# Approximate values from a learned model for materials that may not exist

1. cubic PbSe (100)/monoclinic B4C (010): ML-r²SCAN+rVV10 with HSE06 band edges valence band offset Ev(film) − Ev(substrate) 1.4 eV
2. (011) CrGe surface (space group Pnma): ML-RPBE adsorption energy of atomic hydrogen at the GGA-RPBE level -0.1 eV